1. monoclinic C8H24Nb2O4S in Pm: ML-r2SCAN+rVV10 hole effective mass 10 mₑ
2. monoclinic Zr3TeO8 in Pc: ML-r2SCAN hole effective mass 3 mₑ
3. monoclinic Cs2TaF7 in C2/c: ML-r2SCAN hole effective mass 35 mₑ
4. rhombohedral LuOF in R-3m: ML-r2SCAN hole effective mass 2.8 mₑ
5. monoclinic CsV3O(AsO4)(As2O7)2 in Cm: ML-r2SCAN+U hole effective mass 9 mₑ
6. Sn3SiO5 in Pmc21: ML-r2SCAN+rVV10 hole effective mass 1.1 mₑ
7. monoclinic Zr2OS3 in C2/m: ML-r2SCAN+U hole effective mass 1.1 mₑ
8. rhombohedral ordered Ba0.375Sr1.625AlRuO6 in R3m: ML-r2SCAN hole effective mass 4 mₑ
9. tetragonal RbLi2OCl in P4/mmm: ML-r2SCAN+rVV10 hole effective mass 1.8 mₑ
10. monoclinic ordered RbZrAgTe0.75Se0.25S2 in P2_1: ML-r2SCAN+rVV10 hole effective mass 0.7 mₑ
11. BaInNiF6 in C2: ML-r2SCAN+U hole effective mass 16 mₑ
12. orthorhombic Li2AcEuS4O16 in Immm: ML-r2SCAN hole effective mass 11 mₑ